Predictions of a model fitted to DFT for materials that may not exist (not first-principles results).

With ML-r2SCAN+rVV10, we obtain for a tetragonal Sc<sub>5</sub>TiSe<sub>4</sub>(001) slab in I4/m, tetragonal a work function of 3.10 eV.

With ML-r2SCAN+rVV10, we obtain for hexagonal Ce<sub>3</sub>Co<sub>9</sub>Pd<sub>2</sub>Au<sub>4</sub> in P6/mmm, hexagonal an estimated energy band gap of 0.00 eV.

Calculations on the Rh(111)–Bi<sub>2</sub>Te<sub>3</sub> monolayer interface with ML-r2SCAN+rVV10 with HSE06 band edges (remark: this method failed a lab check) yield a Φ<sub>Bn</sub> of -0.59 eV.

Calculations on the H-terminated diamond(001)/Ir interface with ML-DFT (r2SCAN) yield an interface energy per unit area of 3.09 J/m2.

With ML-DFT (r2SCAN), we obtain for HfMgTa2Mo8 in P212121 a formation enthalpy of -0.03 eV/atom.

Calculations on glassy Si<sub>0.77</sub>Al<sub>0.16</sub>Mg<sub>0.07</sub>O<sub>1.85</sub> with ML-hybrid DFT (HSE06) (remark: a learned potential made the glass) yield an estimated band gap including tail states of 5.93 eV.

With ML-DFT (r2SCAN), we obtain for orthorhombic Ba<sub>3</sub>HfMg<sub>3</sub>Ti<sub>2</sub>Se<sub>4</sub>S<sub>8</sub> in Pnma, orthorhombic an elastic shear modulus of 26.6 GPa.

With ML-DFT (r2SCAN), we obtain for tetragonal CsNaIn<sub>2</sub>F<sub>8</sub> in I-4, tetragonal a CBM effective mass of 0.60 mₑ.

With ML-r2SCAN+U+rVV10 and HSE06, we obtain for BiFeIn2O6 in R3 a static dielectric constant κ of 24.9.

Calculations on orthorhombic Na<sub>3</sub>TlAs<sub>4</sub>Se<sub>8</sub> in Pmm2, orthorhombic with ML-DFT (r2SCAN) yield a static dielectric constant κ of 23.2.

With ML-HSE06+SOC, we obtain for the junction between Ga<sub>0.125</sub>Al<sub>0.875</sub>As and Mg<sub>0.8125</sub>Zn<sub>0.1875</sub>S on a (110) Si<sub>0.0625</sub>Ge<sub>0.9375</sub> substrate (remark: this method failed a lab check) an E<sub>c</sub>(Zn<sub>0.1875</sub>Mg<sub>0.8125</sub>S) - E<sub>c</sub>(Al<sub>0.875</sub>Ga<sub>0.125</sub>As) of 0.07 eV.

Calculations on orthorhombic C<sub>8</sub>H<sub>6</sub>KF<sub>6</sub>N<sub>4</sub>P in Fdd2, orthorhombic with ML-r2SCAN+rVV10 yield a valence-band hole effective mass of 11.4 mₑ.

With ML-r2SCAN+rVV10, we obtain for Li4ScAlSn4Se9 in Pnma (temperature: 300) an isotropic average of the lattice thermal conductivity tensor at 300 K without isotopic disorder (phonon Boltzmann equation, r2SCAN meta-GGA) of 0.94 W/m·K.

With ML-DFT (r2SCAN), we obtain for the (511) surface of ZrGa2 in Cmmm a specific surface energy of 1.42 J/m2.

Calculations on rhombohedral NiBr<sub>2</sub> (nickel bromide) in R-3m, rhombohedral with ML-r2SCAN+U+rVV10 and HSE06 yield a static dielectric constant κ of 5.95.

With ML-DFT (r2SCAN), we obtain for tetragonal RbInGa<sub>2</sub>CoTe<sub>7</sub>Mo in I-4, tetragonal a r2SCAN high-frequency relative permittivity of 9.4.

With ML-DFT (r2SCAN), we obtain for orthorhombic Ti<sub>2</sub>GaC<sub>3</sub> in Pmmn, orthorhombic a mean linear CTE at 300 K of 7.7 10⁻⁶/K.

Calculations on a dilute Se dopant in cubic Mn (manganese) in P4<sub>1</sub>32, cubic with ML-DFT (r2SCAN) yield a solution energy referenced to the solute's elemental chemical potential of -0.20 eV.

Calculations on a dilute Ni dopant in cubic Au (gold) in Fm-3m, cubic with ML-DFT (r2SCAN) yield a solution energy referenced to the solute's elemental chemical potential of 0.54 eV.

Calculations on a monoclinic Co<sub>2</sub>AlB<sub>2</sub>(001) slab in P2/m, monoclinic with ML-DFT-PBEsol yield a specific surface energy of 2.13 J/m2.

Calculations on orthorhombic Sr<sub>5</sub>Rh<sub>5</sub>Pb<sub>3</sub>O<sub>2</sub> in Pbam, orthorhombic with ML-DFT (r2SCAN) yield an elastic shear modulus of 35.1 GPa.

With ML-r2SCAN with HSE06 band edges, we obtain for Si<sub>Ta</sub> in tetragonal KLiLaTaO<sub>5</sub> in P4/nmm, tetragonal (remark: further charges may be stable) an acceptor level (0/-) above E<sub>v</sub> of 1.40 eV.

With ML-DFT (r2SCAN), we obtain for RbMgF3 in R-3c a CBM effective mass of 0.49 mₑ.

Calculations on monoclinic Lu<sub>2</sub>BeO<sub>4</sub> in C2/m, monoclinic (T/K = 300) with ML-DFT (r2SCAN) yield an isotopically pure κ<sub>ph</sub> of 4.6 W/m·K.

With ML-r2SCAN with hybrid band edges, we obtain for amorphous Al0.8Ba0.2O1.4 on GaP (remark: a learned potential made the glass; this method failed a lab check) an E<sub>c</sub>(Al<sub>0.8</sub>Ba<sub>0.2</sub>O<sub>1.4</sub>) - E<sub>c</sub>(GaP) of 1.73 eV.

Calculations on La6Ir2Te3Se in C2/m with ML-r2SCAN+rVV10 yield a bare plasma frequency ω<sub>pl</sub> of 1.95 eV.

Calculations on PrAg2Ge3Pd12Au in P2221 with ML-DFT (r2SCAN) yield an elastic shear modulus of 42.5 GPa.

Calculations on a crystalline PbHfN<sub>2</sub>/HfO<sub>2</sub> stack with ML-DFT (r2SCAN) (remark: a learned potential made the glass; this method failed a lab check) yield an effective workfunction Φ<sub>eff</sub> of 4.11 eV.

With ML-r2SCAN and r2SCAN+rVV10, we obtain for triclinic C<sub>11</sub>H<sub>15</sub>N<sub>3</sub>O<sub>5</sub> in P-1, triclinic a static dielectric constant κ of 4.18.

Calculations on the (10-12) surface of Hf2TiC3 in P-3m1 with ML-DFT (r2SCAN) yield a work function of 4.26 eV.

With ML-DFT (r2SCAN), we obtain for tetragonal MgRh<sub>4</sub>Ba<sub>3</sub> in I4/mmm, tetragonal a bare plasma frequency ω<sub>pl</sub> of 3.15 eV.

Calculations on neutral v<sub>Rh</sub> in cubic TaRh<sub>2</sub>Zn in Fm-3m, cubic (at the Rh-rich extreme) with ML-DFT-PBEsol yield a formation enthalpy of 1.23 eV.